Machine-learning estimates for real and hypothetical materials.

ML-r2SCAN+rVV10 run on melt-quenched amorphous Se-S-Ga (12 at.% S and 5 at.% Ga, balance Se) (remark: a learned potential made the glass) finished: mass density (ρ) = 4.00 g cm⁻³
ML-r2SCAN+U run on MgFeF4 [C2/c], (310) surface finished: surface formation energy = 0.63 J/m²
ML-r²SCAN run on aluminium niobate [Cmc2_1], (110) surface, from the bulk band edges finished: VBM depth below vacuum = 7.34 eV
ML-r2SCAN+rVV10 run on Th5Tl10Te9Se6 [Imm2], for T = 300 K finished: lattice thermal conductivity without isotope scattering = 0.43 W/(m·K)
ML-r²SCAN run on Cu2Zn3Ga2O2Cl6 [P-1], (10-1) surface finished: VBM depth below vacuum = 5.54 eV
ML-r2SCAN with hybrid band edges run on amorphous Cu0.8Al0.2O1.1 on monolayer WS2 (remark: a learned potential made the glass; this method failed a lab check) finished: conduction band discontinuity ΔE_c (positive if higher in Cu0.8Al0.2O1.1) = 0.77 eV
ML-r2SCAN+rVV10 run on 1L-WSi2N4 contacted by NiSi2 (111) finished: unrelaxed work of separation W_sep = 0.32 J/m²
ML-r2SCAN+rVV10 run on LuAgBi2 [P4/nmm], (111) surface finished: vacuum work function = 4.16 eV
ML-r2SCAN+rVV10 run on LuIr2 (110) [Fd-3m] on a CuBr (110) [F-43m] substrate (remark: this method failed a lab check) finished: work per unit area to separate the interface into two free surfaces = 2.00 J/m²
ML-r²SCAN run on LiZn4Ga [P2_1/m], Li–Ga antisite pair, charge: 0 finished: total energy change on exchanging the positions of two nearby atoms = 0.12 eV
ML-r2SCAN, quasi-harmonic to first order run on AuGaO2 [R-3m] finished: direction-averaged linear expansion coefficient α_L(300 K) computed with the r2SCAN functional = 7.7 ppm/°C
ML-r2SCAN with hybrid band edges run on film of B0.8Mg0.2O1.4 on AlGaAs2 (remark: a learned potential made the glass; this method failed a lab check) finished: conduction band discontinuity ΔE_c (positive if higher in B0.8Mg0.2O1.4) = 2.76 eV
ML-r²SCAN run on Sr6CaHf4Nb4O25 [P3] finished: direction-averaged coefficient of linear thermal expansion (CLTE) at room temperature = 9.2 ppm/°C
ML-r²SCAN run on YScRh4Ga2 [P4/mmm], Sc–Ga antisite pair, charge: 0 finished: total energy change on exchanging the positions of two nearby atoms = 0.53 eV
ML-r²SCAN run on Ca2YbO3 [P-3m1] finished: bulk modulus B = 122 GPa
ML-r²SCAN run on Ce(IO3)4 [P4_2/n], O–I antisite pair, charge: 0 finished: total energy change on exchanging the positions of two nearby atoms = 4.34 eV
ML-r²SCAN run on ZrO2/crystalline WZrN2 interface (remark: a learned potential made the glass) finished: unrelaxed work of separation = 1.66 J/m²
ML-r²SCAN run on Pd3Ge2 [Pnma], v(Pd)^{0}, μ_Pd at the Pd-rich limit finished: formation energy E_f = 1.24 eV
ML-r2SCAN+D3 run on melt-quenched amorphous As-Se-Si-Te (32 at.% Se, 8 at.% Si and 8 at.% Te, balance As) (remark: a learned potential made the glass) finished: per-atom formation energy = -0.01 eV/atom
ML-HSE06 run on LiMg3BiTe2 [Pmn2_1] finished: estimated VBM–CBM gap = 2.05 eV
ML-r2SCAN+rVV10 with HSE06 band edges run on La4Ti3O12 (10-14) [R-3]/Bi2OS2 (001) [P4/nmm] junction finished: valence band discontinuity ΔE_v (positive if higher in La4Ti3O12) = -1.73 eV
ML-HSE06 + SOC run on GaAs1−xPx (x = 0.4375)/AlxGa1−xP (x = 0.75) interface, pseudomorphic on GaAs(110) (remark: this method failed a lab check) finished: valence band discontinuity ΔE_v (positive if higher in GaAs0.5625P0.4375) = 0.64 eV
ML-r²SCAN run on YZr3Fe8 [Cmmm] finished: bare plasma frequency ω_pl = 2.96 eV
ML-r²SCAN run on melt-quenched amorphous silicon lanthanum oxide (La/(Si+La) = 0.32) (remark: a learned potential made the glass) finished: per-atom formation energy = -3.19 eV/atom
ML-r2SCAN, quasi-harmonic to first order run on CsBa4P2N3O5 [P2_1/m] finished: direction-averaged linear expansion coefficient α_L(300 K) computed with the r2SCAN functional = 15.6 ppm/°C
ML-r2SCAN+rVV10 run on melt-quenched amorphous titanium zirconium barium oxide (Zr/(Ti+Zr+Ba) = 0.42, Ba/(Ti+Zr+Ba) = 0.06) (remark: a learned potential made the glass) finished: Young's modulus E = 121 GPa
ML-r2SCAN+rVV10 run on SrCaRh2Zn [Imm2] finished: bulk modulus B = 78 GPa
ML-r²SCAN run on Pd6GaGe [P4/mmm], (110) surface finished: vacuum work function = 4.53 eV
ML-r²SCAN run on Mg3Pd2Ga9 [Pca2_1] finished: bare plasma frequency ω_pl = 4.31 eV
ML-r2SCAN+rVV10 run on MnPt (101) [P4/mmm] on a LaGaO3 (001) [Pnma] substrate, coincidence cell 2 (remark: this method failed a lab check) finished: work per unit area to separate the interface into two free surfaces = 1.68 J/m²
ML-r²SCAN run on YLuP8 [P2/m] finished: direction-averaged coefficient of linear thermal expansion (CLTE) at room temperature = 7.8 ppm/°C
ML-r2SCAN+rVV10 with HSE06 band edges run on 1L-α-In2Se3 (tetrahedral In down) contacted by Pb (110) (remark: this method failed a lab check) finished: electron injection barrier = 0.15 eV